Properties predicted by machine learning for real and hypothetical materials (not simulated directly)

We ran ML-DFT-r2SCAN on the (104) surface of ZnAl in P4/nmm and found that its work function is 4.21 eV.

We ran an ML model of a dielectric-dependent hybrid+SOC on β-AlIn0.5Ga0.5O3/β-AlIn0.25Ga0.75O3 on β-Ga2O3(001) (remark: this method failed a lab check) and found that its CBO (β-AlIn<sub>0.25</sub>Ga<sub>0.75</sub>O<sub>3</sub> relative to β-AlIn<sub>0.5</sub>Ga<sub>0.5</sub>O<sub>3</sub>) is 0.41 eV.

We ran ML-r2SCAN with hybrid band edges on amorphous Pr0.7Zr0.3Te1N0.43 on Si (remark: a learned potential made the glass; this method failed a lab check; 4f levels left out) and found that its electron tunneling barrier is 1.04 eV.

We ran ML-DFT-r2SCAN on AsSeSi in C2 (at 300 K) and found that its lattice thermal conductivity without isotope scattering is 7.1 W/mK.

When Ba2NbSbO6 in Pmmn is calculated with ML-DFT-r2SCAN, the m<sub>e</sub>* is 0.96 m_e.

When one sulfur and one selenium atom with their lattice sites swapped in ordered ThSe<sub>1.5</sub>S<sub>0.5</sub> in P-6m2 (charge: 0) is calculated with ML-r2SCAN+rVV10, the formation energy of a close antisite pair is -0.10 eV.

When a-(Ti<sub>0.71</sub>Si<sub>0.29</sub>)O<sub>2</sub> is calculated with ML-DFT-r2SCAN (remark: a learned potential made the glass), the predicted band gap E<sub>g</sub> including band-tail states is 2.93 eV.

When intermetallic Hf<sub>7</sub>Zn<sub>14</sub>Ga<sub>2</sub>W in P6<sub>3</sub>/mmc is calculated with ML-DFT-HSE06, the predicted energy gap is 0.00 eV.